# Learned estimates of DFT results for possibly hypothetical materials

| crystal | symmetry | theory | shear modulus [GPa] |
|---|---|---|---|
| Mg2Al2GaIr4 | Pc | ML-r²SCAN+D4 | 78 |